Calculated results with some random noise added

[approximate HSE06] 4H-SiC, first-neighbour pair formed by a vacancy left by a missing Si atom and the C-on-Si substitution (remark: C_Si–v_Si can rearrange into a lower defect): transition level above valence band (0/-1) = 1.49 eV